Estimates for ideal, clean interfaces

Fm-3m NdSe(100) on Fd-3m LaMg2(100) / ML-estimated r2SCAN+rVV10 / work of separation 1.2 J/m²
P-3m1 TiTe2(0001) on I-42d ZnCN2(110) / ML-estimated r2SCAN+rVV10 (remark: this method failed a lab check: work of separation) / work of separation 0.3 J/m²
cementite-type Cr3C(001)/trigonal TiTe2(0001) interface / ML-estimated r2SCAN+rVV10 / work of separation 2 J/m²
1T-PtTe2(0001)/hexagonal Zr3Al3C5(0001) interface / ML-estimated r2SCAN+rVV10 / work of separation 1.4 J/m²
B2 TiTc(111)/cubic Nb3Sn(100) interface / ML-estimated r2SCAN+rVV10 / work of separation 5 J/m²
Fm-3m LaMg3(100) on R-3m Cs2O(10-14) / ML-estimated r2SCAN+rVV10 (remark: this method failed a lab check: work of separation) / work of separation 0.9 J/m²
Li(110) on a PdSi(011) substrate / ML-estimated r2SCAN+rVV10 (remark: this method has passed no lab check, and failed one on pairs that react) / work of separation 2.3 J/m²
monoclinic LaTaO4(100)/orthorhombic CaZrO3(100) interface / ML-estimated r2SCAN+rVV10 / work of separation 1.5 J/m²
triclinic CaGe2O5(010)/trigonal Pr2O2Se(0001) interface / ML-estimated r2SCAN+rVV10 / work of separation 1.1 J/m²
Pm-3m FeNi3(110) on Pm-3n W(110) / ML-estimated r2SCAN+rVV10 / work of separation 5 J/m²
fcc Cu(100)/cubic Ge(110) interface / ML-estimated r2SCAN+rVV10 (remark: this method failed a lab check: work of separation) / work of separation 2.4 J/m²
Pm-3m TiRu(100) on Pn-3m SiC2N4(100) / ML-estimated r2SCAN+rVV10 (remark: this method failed a lab check: work of separation) / work of separation 2.5 J/m²